{"formula": "Rb4ThO4", "sg": "P-1", "xc": "ML-DFT-r2SCAN", "phonon free energy at 600 K [meV per atom]": -172}
{"formula": "Y2ReB6", "sg": "Pbam", "xc": "ML-DFT-r2SCAN", "real relative permittivity (n² − k²) at 633 nm": 11.3}
{"formula": "ordered KCa0.5Sr0.5Cl3", "sg": "P21/c", "xc": "ML-r2SCAN+rVV10", "E_form (SOC) [eV per atom]": -2.62}
{"formula": "Sr3AgAsO6", "sg": "R-3c", "case": "at 300 K", "xc": "ML-DFT-r2SCAN", "percentage of κ_lat carried by phonon coherences": 18.3}